formula	symmetry	case	functional	percentage of the inverse lifetime of heat-carrying phonons due to four-phonon collisions
AgBiOS	Pcca	at T = 300 K	ML-DFT (r2SCAN)	18.1
AgS5TlU2	I4/mcm	at T = 300 K	ML-DFT (r2SCAN)	17.5
lutetium tantalate	C2/m	at T = 300 K	ML-DFT (r2SCAN)	9.0
CrO5Pt	P2_13	at T = 300 K	ML-r²SCAN+U	13.8
CuRbS4Y2	Cmcm	at T = 300 K	ML-DFT (r2SCAN)	10.6
N5Sr5V	Pbcm	at T = 300 K	ML-DFT (r2SCAN)	6.1
MgNiSi2O6	C2/c	at 300 K	ML-r²SCAN+U	5.35
Ag8As8Ba3MgSr4	P-1	at T = 300 K	ML-r²SCAN+rVV10	12.1